Estimates for ideal, clean interfaces

| Formula | Theory | Remark | Work of separation W_sep [J/m2] |
|---|---|---|---|
| SrPd5(10-10) (P6/mmm)/MgPSe3(0001) (R-3) | ML-predicted r²SCAN+rVV10 | this method failed a lab check: work of separation | 1.14 |
| Na(110) (Im-3m)/Ta2N(0001) (P-31m) | ML-predicted r²SCAN+rVV10 | - | 1.66 |
| RuB2(001) (Pmmn)/BeF2(10-11) (P3121) | ML-predicted r²SCAN+rVV10 | this method failed a lab check: work of separation | 0.94 |
| P63/mmc Sr(10-11) on P6422 TaSi2(0001) | ML-predicted r²SCAN+rVV10 | - | 1.83 |
| TiPtGe(100) (F-43m)/Cu3TaTe4(100) (P-43m) | ML-predicted r²SCAN+rVV10 | - | 1.67 |
| Zr2Ni(211) (I4/mcm)/Zr3Te(110) (I-4) | ML-predicted r²SCAN+rVV10 | - | 3.64 |
| MgF2(101) (P42/mnm)/AgScO2(0001) (R-3m) | ML-predicted r²SCAN+rVV10 | - | 0.37 |
| I4/mcm Ta5Si3(211) on R3m InSe(0001) | ML-predicted r²SCAN+rVV10 | this method failed a lab check: work of separation | 1.11 |
| YSi2(001) (I41/amd)/ScGe(001) (Cmcm) | ML-predicted r²SCAN+rVV10 | - | 1.8 |
| P63/mmc Tl(10-10) on Cmcm HfSi2(010) | ML-predicted r²SCAN+rVV10 | - | 1.79 |
| PrCd(100) (Pm-3m)/Ta2Si(101) (I4/mcm) | ML-predicted r²SCAN+rVV10 | - | 2.81 |
| Ce(001) on AlF3(10−10) (rhombohedral trifluoride structure) | ML-predicted r²SCAN+rVV10 | this method failed a lab check: a work of adhesion's change between two substrates | 1.47 |